{"formula": "LaAu2Se2", "sg": "I41/amd, No. 141", "xc": "ML-r2SCAN+rVV10", "hole mass [m_e]": 0.80}
{"formula": "CaGa4Bi3AuO13", "sg": "C2/c", "xc": "ML-r²SCAN", "hole mass [m_e]": 4.7}
{"formula": "Rb7Li3Ge7Bi7SbSe32", "sg": "P21/c, No. 14", "xc": "ML-r2SCAN+rVV10", "hole mass [m_e]": 2.65}
{"formula": "Li4K2Be2O5", "sg": "C2/m, No. 12", "xc": "ML-r²SCAN", "hole mass [m_e]": 4.8}
{"formula": "Ge2BrF3", "sg": "C2/c, No. 15", "xc": "ML-r2SCAN+rVV10", "hole mass [m_e]": 1.71}
{"formula": "BeGe2P2", "sg": "I41/amd, No. 141", "xc": "ML-r2SCAN+rVV10", "hole mass [m_e]": 0.33}
{"formula": "BaCaLaNbO6", "sg": "P222", "xc": "ML-r²SCAN", "hole mass [m_e]": 4.7}
{"formula": "Na3SrLaH8", "sg": "Cm, No. 8", "xc": "ML-r²SCAN", "hole mass [m_e]": 2.62}
{"formula": "ZnBi2GeO6", "sg": "R3", "xc": "ML-r2SCAN+U", "hole mass [m_e]": 2.87}
{"formula": "Y3TcO7", "sg": "Amm2, No. 38", "xc": "ML-r²SCAN", "hole mass [m_e]": 5.3}
{"formula": "MgH2Cl2", "sg": "C2/m, No. 12", "xc": "ML-r2SCAN+rVV10", "hole mass [m_e]": 3.8}
{"formula": "LiCoF4", "sg": "I41md, No. 109", "xc": "ML-r2SCAN+U", "hole mass [m_e]": 11.7}
{"formula": "Sr4GeSi", "sg": "R-3m, No. 166", "xc": "ML-r²SCAN", "hole mass [m_e]": 1.86}
{"formula": "KAl2GeAs", "sg": "P3m1, No. 156", "xc": "ML-r2SCAN+rVV10", "hole mass [m_e]": 0.49}
{"formula": "SrYO(BO3)", "sg": "P-62m, No. 189", "xc": "ML-r²SCAN", "hole mass [m_e]": 2.42}
{"formula": "V3As2O10F5", "sg": "P2/c, No. 13", "xc": "ML-r2SCAN+rVV10", "hole mass [m_e]": 7.5}